Values estimated by a neural network for real and hypothetical materials (not calculations)

a-Mg0.4Si0.34Al0.26O1.47; ML-r2SCAN with HSE06's shift (remark: a learned potential made the glass; this method failed a lab check); estimated Tauc-plot optical bandgap 5.67 eV
amorphous Si75H15Y6Te4 oxide; ML-r2SCAN with HSE06's shift (remark: a learned potential made the glass; this method failed a lab check); estimated Tauc-plot optical bandgap 5.80 eV
a-Te0.8Ga0.12Si0.08; ML-r2SCAN with HSE06's shift (remark: a learned potential made the glass; this method failed a lab check); estimated Tauc-plot optical bandgap 0.71 eV
a-Se0.58Sb0.33Ge0.09; ML-r2SCAN with HSE06's shift (remark: a learned potential made the glass; this method failed a lab check); estimated Tauc-plot optical bandgap 1.33 eV
amorphous P89Mo11 oxide; ML-r2SCAN with HSE06's shift (remark: a learned potential made the glass; this method failed a lab check); estimated Tauc-plot optical bandgap 4.32 eV
amorphous silicon calcium oxynitride (Ca/(Si+Ca) = 0.22, N/(N+O) = 0.1); ML-r2SCAN with HSE06's shift (remark: a learned potential made the glass; this method failed a lab check); estimated Tauc-plot optical bandgap 6.13 eV
a-As0.5Se0.42Te0.08; ML-r2SCAN with HSE06's shift (remark: a learned potential made the glass; this method failed a lab check); estimated Tauc-plot optical bandgap 1.25 eV
amorphous Zr51Al24Y16Hf9 oxynitride with 58% N; ML-r2SCAN with HSE06's shift (remark: a learned potential made the glass; this method failed a lab check); estimated Tauc-plot optical bandgap 3.13 eV
amorphous silicon magnesium oxynitride (Mg/(Si+Mg) = 0.41, N/(N+O) = 0.05); ML-r2SCAN with HSE06's shift (remark: a learned potential made the glass; this method failed a lab check); estimated Tauc-plot optical bandgap 5.88 eV
amorphous Si64Ga21B15 oxide; ML-r2SCAN with HSE06's shift (remark: a learned potential made the glass; this method failed a lab check); estimated Tauc-plot optical bandgap 5.61 eV
a-La0.33Zr0.28Ti0.23Hf0.16O1.83; ML-r2SCAN with HSE06's shift (remark: a learned potential made the glass; this method failed a lab check); estimated Tauc-plot optical bandgap 4.60 eV
amorphous Hf86Al14 oxynitride with 20% N; ML-r2SCAN with HSE06's shift (remark: a learned potential made the glass; this method failed a lab check); estimated Tauc-plot optical bandgap 4.02 eV
amorphous Ge14Se82S4; ML-r2SCAN with HSE06's shift (remark: a learned potential made the glass; this method failed a lab check); estimated Tauc-plot optical bandgap 1.65 eV
a-Sr0.34Si0.25Nb0.21Al0.2O1.66; ML-r2SCAN with HSE06's shift (remark: a learned potential made the glass; this method failed a lab check); estimated Tauc-plot optical bandgap 4.89 eV
amorphous Mo43Si37Y20 oxynitride with 39% N; ML-r2SCAN with HSE06's shift (remark: a learned potential made the glass; this method failed a lab check); estimated Tauc-plot optical bandgap 3.33 eV
a-S0.6Se0.28Ge0.12; ML-r2SCAN with HSE06's shift (remark: a learned potential made the glass; this method failed a lab check); estimated Tauc-plot optical bandgap 2.08 eV
a-Ge0.39Se0.33As0.28; ML-r2SCAN with HSE06's shift (remark: a learned potential made the glass; this method failed a lab check); estimated Tauc-plot optical bandgap 0.76 eV
amorphous Si72La21Zr7 oxide; ML-r2SCAN with HSE06's shift (remark: a learned potential made the glass; this method failed a lab check); estimated Tauc-plot optical bandgap 6.21 eV
amorphous Zr68Ga22Ge10 oxide; ML-r2SCAN with HSE06's shift (remark: a learned potential made the glass; this method failed a lab check); estimated Tauc-plot optical bandgap 5.09 eV
a-Hf0.47Zr0.37Si0.16O2; ML-r2SCAN with HSE06's shift (remark: a learned potential made the glass; this method failed a lab check); estimated Tauc-plot optical bandgap 5.36 eV
amorphous silicon barium hafnium oxynitride (Ba/(Si+Ba+Hf) = 0.21, Hf/(Si+Ba+Hf) = 0.06, N/(N+O) = 0.14); ML-r2SCAN with HSE06's shift (remark: a learned potential made the glass; this method failed a lab check); estimated Tauc-plot optical bandgap 5.43 eV
a-Al0.86Ge0.09B0.05O1.55; ML-r2SCAN with HSE06's shift (remark: a learned potential made the glass; this method failed a lab check); estimated Tauc-plot optical bandgap 5.08 eV
a-La0.41Hf0.32Si0.27O1.79; ML-r2SCAN with HSE06's shift (remark: a learned potential made the glass; this method failed a lab check); estimated Tauc-plot optical bandgap 5.82 eV
a-Ge0.32Zn0.3W0.2In0.18O1.81; ML-r2SCAN with HSE06's shift (remark: a learned potential made the glass; this method failed a lab check); estimated Tauc-plot optical bandgap 3.97 eV